At the ML-r²SCAN+rVV10 level, cubic La(100) grown on cubic GeTe(111) (remark: this method failed a lab check) shows a work of separation of 2.4 J/m².